Approximate values from a learned model for known or invented materials

ThH2-type Pt2Si (101)–Ba (110) interface / ML-r2SCAN+rVV10 (remark: this method failed a lab check) / work of separation 2.38 J m⁻²